Rough figures, taken from calculations and perturbed at random

An O vacancy beside Sc on the Hf site in monoclinic HfO2 was studied in approximate HSE06, where its E(+1/0) − E_VBM equals 4.12 eV.
The C_N-Li_Ga pair in wurtzite GaN was studied in approximate HSE06 (remark: C_N–Li_Ga(+5) can rearrange into a lower defect; C_N–Li_Ga(+5) may not be converged; C_N–Li_Ga(+3) can rearrange into a lower defect; C_N–Li_Ga can rearrange into a lower defect), where its transition level above valence band (+5/+3) equals -0.11 eV.